Estimates for ideal, clean interfaces

When Ce(111) on Si-ended CoSi(111) (FeSi structure) is calculated with surrogate r2SCAN+rVV10 (remark: this method has passed no lab check, and failed one on pairs that react), the work of interfacial separation per unit area is 3.6 J m-2. When a PtCoO2(0001)/WSe2(0001) junction is calculated with surrogate r2SCAN+rVV10 (remark: this method failed a lab check: work of separation), the interface separation energy is 2.2 J m-2. When a CaO(100)/SrCl2(110) junction is calculated with surrogate r2SCAN+rVV10, the interface separation energy is 0.6 J m-2. When an YVO4(100)/CaSO4(001) junction is calculated with surrogate r2SCAN+rVV10, the interface separation energy is 0.5 J m-2. We ran surrogate r2SCAN+rVV10 on a ZnSe(100)/NaInSe2(10-14) junction and found that its interface separation energy is 0.6 J m-2. When P63/mmc NbSe2(0001) on C2/m Ni3Sn4(20-1) is calculated with surrogate r2SCAN+rVV10, the interface separation energy is 1 J m-2. When a hexagonal Co(0001)/Ta2C(01-11) junction is calculated with surrogate r2SCAN+rVV10, the interface separation energy is 4.2 J m-2. We ran surrogate r2SCAN+rVV10 on P4/mmm FePd(101) on Fm-3m PtSn2(111) and found that its interface separation energy is 2.2 J m-2.